Values estimated by a neural network for real and hypothetical materials (not simulated directly):

| formula | space group | case | theory | remark | result |
|---|---|---|---|---|---|
| Y8CAs3S3 | R-3m | - | ML-r2SCAN+rVV10 | - | plasma frequency ωp 3.06 eV |
| Hf4Th6Zn3Ir9Pd2Rh6 | I-4m2 | - | ML-r2SCAN | - | estimated band gap 0.00 eV |
| BaMgAl | P4/nmm | - | ML-r2SCAN | - | K0 24.9 GPa |
| platinum monogermanide | P213 | (100) face | ML-r2SCAN | - | work function Φ 4.70 eV |
| Ba4SrAl6 | Cmcm | (130) surface | ML-r2SCAN | - | surface formation energy 0.55 J/m² |
| SrCdOS | Cmcm | - | ML-r2SCAN | - | ΔEf -1.87 eV/atom |
| monolayer HfS2 supported on Ta2Se | - | - | ML-r2SCAN+rVV10 with HSE06 band edges | this method failed a lab check | Schottky barrier Φn 0.23 eV |
| Si-Al-O-N glass (cation ratio Si:Al = 58:42, N/(N+O) = 0.64) | - | - | ML-r2SCAN with HSE06's shift | a learned potential made the glass; this method failed a lab check | estimated optical band gap Eg from the Tauc plot 4.85 eV |
| V6Rh5Ni | Pm | - | ML-r2SCAN | - | plasma frequency ωp 2.65 eV |
| Ag3RhF6 | Fmmm | (001) face | ML-r2SCAN | - | surface formation energy 0.38 J/m² |
| Rh4PtGa | Cmmm | - | ML-r2SCAN | - | ΔEf -0.23 eV/atom |
| Cu2SnTe3(101) (Imm2)/Ba2TiO4(10-1) (P21/c) | - | - | ML-r2SCAN+rVV10 | this method failed a lab check | work of separation 0.83 J/m² |
| In0.4375Ga0.5625As0.1875P0.8125/In0.4375Al0.4375Ga0.125P on GaAs(001) | - | - | ML-HSE06 + SOC | this method failed a lab check | valence band offset ΔEv (positive if lower in the second layer) 0.37 eV |
| La4GdON4 | Pmm2 | (111) face | ML-PBEsol | - | surface formation energy 0.95 J/m² |
| LuIn2O6 | P-1 | - | ML-r2SCAN+U | - | mh* 4.9 m_0 |
| AgAlTe2 | I-42d | Mn on Te's site | ML-HSE06 | further charges may be stable | acceptor ionization energy (-1/0) 0.93 eV |